Machine-learning estimates, not calculations

[estimated r2SCAN+rVV10] hexagonal Zr5Al3C(0001) deposited on orthorhombic Ag2BaSnS4(010) (remark: this method failed a lab check: work of separation): ideal work of separation = 2.21 J/m^2
[estimated r2SCAN+rVV10] hexagonal Nb2AlC(0001) deposited on monoclinic LaVO4(010) (remark: this method failed a lab check: work of separation): ideal work of separation = 2.1 J/m^2
[estimated r2SCAN+rVV10] orthorhombic Mo2C(010) deposited on monoclinic Ni3Sn4(20-1): ideal work of separation = 3.29 J/m^2
[estimated r2SCAN+rVV10] orthorhombic BeSiN2(010) deposited on cubic Rb2Se(111): ideal work of separation = 0.39 J/m^2
[estimated r2SCAN+rVV10] I4/mmm Bi2O2Se(101) on I-42d ZnGeP2(110): ideal work of separation = 0.47 J/m^2
[estimated r2SCAN+rVV10] hexagonal MoC(10-10) deposited on fcc Ag(111): ideal work of separation = 2.49 J/m^2
[estimated r2SCAN+rVV10] tetragonal RbN3(112) deposited on orthorhombic AlO2H(100): ideal work of separation = 0.38 J/m^2
[estimated r2SCAN+rVV10] cubic CdF2(110) deposited on spinel MgSc2S4(110): ideal work of separation = 1.07 J/m^2
[estimated r2SCAN+rVV10] monoclinic PbTi3O7(100) deposited on cubic CdF2(110): ideal work of separation = 1.23 J/m^2
[estimated r2SCAN+rVV10] Sb(0001) deposited on CaTiO3(001) (remark: this method failed a lab check: a work of adhesion's change between two substrates): ideal work of separation = 0.34 J/m^2
[estimated r2SCAN+rVV10] cubic ScSb(100) deposited on cubic Ti2C(100): ideal work of separation = 2.44 J/m^2
[estimated r2SCAN+rVV10] R-3m LiPb(10-11) on F-43m BN(100) (remark: this method failed a lab check: work of separation): ideal work of separation = 2.61 J/m^2
[estimated r2SCAN+rVV10] trigonal SrZn2P2(0001) deposited on hexagonal MoTe2(0001): ideal work of separation = 0.42 J/m^2
[estimated r2SCAN+rVV10] P4/mbm Nb3B2(100) on C2/m NbAs2(001): ideal work of separation = 3.83 J/m^2
[estimated r2SCAN+rVV10] P-3m1 Ni2In3(01-11) on Fm-3m TaC(100): ideal work of separation = 2.16 J/m^2
[estimated r2SCAN+rVV10] orthorhombic RuP2(010) deposited on cuprite Cu2O(111): ideal work of separation = 1.98 J/m^2
[estimated r2SCAN+rVV10] tetragonal FeNi(101) deposited on monoclinic ZrS3(001) (remark: this method failed a lab check: work of separation): ideal work of separation = 1.98 J/m^2
[estimated r2SCAN+rVV10] cubic LaPb3(100) deposited on rhombohedral CrI3(0001) (remark: this method failed a lab check: work of separation): ideal work of separation = 0.72 J/m^2
[estimated r2SCAN+rVV10] cubic ScB12(110) deposited on cubic VH2(111): ideal work of separation = 2.78 J/m^2
[estimated r2SCAN+rVV10] tetragonal CoPt(100) deposited on hexagonal Zr5Si3(10-11): ideal work of separation = 4.41 J/m^2
[estimated r2SCAN+rVV10] Ca(111) deposited on Sc2Si2O7(110) (remark: this method failed a lab check: a work of adhesion's change between two substrates): ideal work of separation = 1.13 J/m^2
[estimated r2SCAN+rVV10] A15 Nb3Au(100) deposited on orthorhombic V6Si5(010): ideal work of separation = 4.93 J/m^2
[estimated r2SCAN+rVV10] cubic CoCr2O4(110) deposited on rhombohedral RbTbS2(10-14): ideal work of separation = 0.96 J/m^2
[estimated r2SCAN+rVV10] Pm-3m NbRh3(100) on Pmn21 Ag3PS4(010) (remark: this method failed a lab check: work of separation): ideal work of separation = 2.44 J/m^2